Learned estimates of DFT results for possibly hypothetical materials

ML-r²SCAN+rVV10 gives the (10-3) surface of Na3Y2USe6 [C2/m] an ionization potential (IP) of 3.19 eV.
ML-r²SCAN+rVV10 predicts that ordered InSb0.5As0.5(100) surface [P41212] has an ionization potential (IP) of 4.98 eV.
ML-r²SCAN gives LaO12Sr3Ta3(01-18) surface [R3m] an ionization potential (IP) of 5.78 eV.
ML-r²SCAN gives the (10-1) surface of Ge2SeTe2 [P21/c] an ionization potential (IP) of 5.28 eV.
ML-r²SCAN predicts that N4Sr3W(021) surface [Pbca] has an ionization potential (IP) of 2.64 eV.
ML-r²SCAN predicts that the (001) surface of Sc3InTe6 [I41/amd] has an ionization potential (IP) of 5.31 eV.
ML-r²SCAN gives AlBi2MnO6(110) surface [P-1] an ionization potential (IP) of 4.44 eV.
ML-r²SCAN predicts that Al3Ir4Sb4Sc3Sn3Zr4(20-1) surface [C2] has an ionization potential (IP) of 4.04 eV.
ML-r²SCAN+rVV10 gives Pb3Se6SnSr2(20-1) surface [C2/m] an ionization potential (IP) of 4.46 eV.
ML-r²SCAN+rVV10 predicts that ClEuF2Gd2O3(100) surface [P4/nmm] has an ionization potential (IP) of 5.90 eV.
ML-r²SCAN+rVV10 predicts that the (110) surface of Sr2TeF2 [I4/mmm] has an ionization potential (IP) of 3.69 eV.
ML-r²SCAN+rVV10 predicts that Ge2S5Sb2(011) surface [Pnma] has an ionization potential (IP) of 5.42 eV.
ML-r²SCAN+rVV10 predicts that Ag2P2Si(107) surface [I-42d] has an ionization potential (IP) of 5.31 eV.
ML-r²SCAN+rVV10 gives a (110) slab of germanium monoselenide (GeSe) [Pnnm] an ionization potential (IP) of 5.05 eV.
ML-r²SCAN+rVV10 gives the (211) surface of Cu2Te3S6 [I-42m] an ionization potential (IP) of 5.15 eV.
ML-r²SCAN gives a (311) slab of strontium yttrium oxide (SrY2O4) [Fd-3m] an ionization potential (IP) of 3.83 eV.
ML-r²SCAN+U predicts that the (011) surface of MnCoSn2F8 [Pmm2] has an ionization potential (IP) of 6.04 eV.
ML-r²SCAN+rVV10 gives AuSrTe3Y(010) surface [Cmcm] an ionization potential (IP) of 3.29 eV.
ML-r²SCAN+rVV10 predicts that N2SrZr(101) surface [P4/nmm] has an ionization potential (IP) of 3.21 eV.
ML-r²SCAN gives a (100) slab of YIG (Y3Fe5O12) [P42/n] an ionization potential (IP) of 4.96 eV.
ML-r²SCAN predicts that the (10-10) surface of Gd(OH)3 [P63/m] has an ionization potential (IP) of 5.86 eV.
ML-r²SCAN gives InRaS4Y(100) surface [Pca21] an ionization potential (IP) of 4.96 eV.
ML-r²SCAN predicts that the (011) surface of Hf3Th4ZrO16 [Imm2] has an ionization potential (IP) of 6.52 eV.
ML-r²SCAN predicts that the (321) surface of Ga2Te3 [I41md] has an ionization potential (IP) of 5.34 eV.
ML-r²SCAN gives F5HfOY(010) surface [Pmc21] an ionization potential (IP) of 8.55 eV.
ML-r²SCAN+rVV10 gives the (001) surface of (CO2)2(TeO3) [C2] an ionization potential (IP) of 8.05 eV.
ML-r²SCAN+rVV10 gives the (001) surface of Li2Al11GaTe2Se16 [C2/m] an ionization potential (IP) of 5.50 eV.
ML-r²SCAN predicts that F8Na2U(101) surface [I4/mmm] has an ionization potential (IP) of 9.18 eV.
ML-r²SCAN predicts that Ga2O6Se(101) surface [Pnnm] has an ionization potential (IP) of 7.98 eV.
ML-r²SCAN+rVV10 predicts that O7PdSe2(100) surface [Cmcm] has an ionization potential (IP) of 7.35 eV.
ML-r²SCAN gives GeO6RhSb(100) surface [Cmmm] an ionization potential (IP) of 6.62 eV.
ML-r²SCAN gives Al4S7Sr(100) surface [Pmn21] an ionization potential (IP) of 5.43 eV.